Estimates for ideal, clean interfaces

Crystal & Method & Remark & Work per unit area to separate the interface into two free surfaces [J/m2] \\
\hline
I41/a ZrGeO4(112) on I-42d ZnSnSb2(101) & surrogate r2SCAN+rVV10 & - & 1 \\
Pm-3m PdCu$_3$(100)/Fm-3m CdO(100) stack & surrogate r2SCAN+rVV10 & this method failed a lab check: work of separation & 1.6 \\